Surrogate-model predictions

formula, space group, case, theory, migration barrier [eV]
tetragonal ZrO2, "P42/nmc, no. 137", "vacancy-assisted diffusion of substitutional As on O sites, q = -1", ML-HSE06, 3.11
zinc-blende ZnSe, "F-43m, no. 216", "interstitial Br (Br_i) diffusion, q = +3", ML-estimated HSE06, 1.12
rutile TiO2, "P42/mnm, no. 136", "interstitial Al (Al_i) diffusion, q = +1", surrogate r2SCAN, 1.13
monoclinic HfO2, "P21/c, no. 14", "interstitial Y (Y_i) diffusion, q = +3", ML-r2SCAN, 2.3